Within ML-DFT-HSE06, AcPrZr2V2O12 (space group P-1) (remark: 4f levels left out) is found to have a predicted energy band gap of 4.63 eV.
Within ML-DFT-HSE06, CaPoO3 (space group Pna21) is found to have a predicted energy band gap of 4.14 eV.
Within ML-DFT-HSE06, CdNiPuO6 (space group C2/c) is found to have a predicted energy band gap of 2.30 eV.
Rb2WO2(P2O7) (space group C2/c) was studied in ML-DFT-HSE06, where its predicted energy band gap equals 4.96 eV.
Within ML-DFT-HSE06, Ni2SeS (space group I4_122) is found to have a predicted energy band gap of 0.32 eV.
Within ML-DFT-HSE06, Ba5SrO6 (space group C2/m) is found to have a predicted energy band gap of 3.48 eV.
SrTa2O3(PO4)2 (space group R-3m) was studied in ML-DFT-HSE06, where its predicted energy band gap equals 4.24 eV.
LiFe4AuSi4F30 (space group P2_1) was studied in ML-DFT-HSE06, where its predicted energy band gap equals 3.04 eV.
Li3Al2(VO4)3 (space group Ia-3d) was studied in ML-DFT-HSE06, where its predicted energy band gap equals 4.90 eV.
AgBiSn2Se6 (space group C2/c) was studied in ML-DFT-HSE06, where its predicted energy band gap equals 0.96 eV.
CsKNa2F4 (space group P2/m) was studied in ML-DFT-HSE06, where its predicted energy band gap equals 7.70 eV.
InNb3O9 (space group P21/c) was studied in ML-DFT-HSE06, where its predicted energy band gap equals 4.18 eV.